Approximate values: calculated results with some random noise added.

Question: For SbI3 on SnS, what is the electron barrier from SnS into SbI3 in approximate r2SCAN+rVV10 with HSE06 band edges? Answer: about -0.91 eV.
Based on approximate r2SCAN+rVV10 with HSE06 band edges, the electron barrier from WTe2 into ZrSeS for 1L-ZrSeS/1L-WTe2 (remark: unreliable, as it has next to no gap) is estimated at about -0.98 eV.
If you need the electron barrier from ZrS2 into MoSTe for MoSTe on ZrS2 (remark: unreliable, as it has next to no gap), approximate r2SCAN+rVV10 with HSE06 band edges gives about 1.17 eV.
In the approximate r2SCAN+rVV10 with HSE06 band edges description of 1L-Bi2Te3/1L-ZrS2, the electron barrier from ZrS2 into Bi2Te3 is 0.29 eV.
The entry for 1L-CH/1L-ZrNCl (remark: unreliable, as it has next to no gap) records the approximate r2SCAN+rVV10 with HSE06 band edges electron barrier from ZrNCl into CH as 3.43 eV.
Turning to 1L-CaI2/1L-InOBr, the approximate r2SCAN+rVV10 with HSE06 band edges electron barrier from InOBr into CaI2 amounts to about 2.16 eV.
This section concerns 1L-LaOBr/1L-GeS, whose electron barrier from GeS into LaOBr in approximate r2SCAN+rVV10 with HSE06 band edges is 0.96 eV.
Property: electron barrier from HfS2 into SrFI; system: 1L-SrFI/1L-HfS2; approximate r2SCAN+rVV10 with HSE06 band edges value: 2.83 eV.
Based on approximate r2SCAN+rVV10 with HSE06 band edges, the electron barrier from GeI2 into In2Se3-oct for 1L-In2Se3-oct/1L-GeI2 is estimated at about -1.77 eV.
Note on 1L-ZrS2/1L-PtSe2: electron barrier from PtSe2 into ZrS2 with approximate r2SCAN+rVV10 with HSE06 band edges is -0.6 eV.
In the case of 1L-ZrSeS/1L-Bi2Te3, the electron barrier from Bi2Te3 into ZrSeS from approximate r2SCAN+rVV10 with HSE06 band edges is about 0.00 eV.
Going by approximate r2SCAN+rVV10 with HSE06 band edges, the electron barrier from ZrSeS into HfSeS for 1L-HfSeS/1L-ZrSeS should be about 0.70 eV.
The table lists the approximate r2SCAN+rVV10 with HSE06 band edges electron barrier from WSeS into BiOCl for 1L-BiOCl/1L-WSeS as about -0.82 eV.
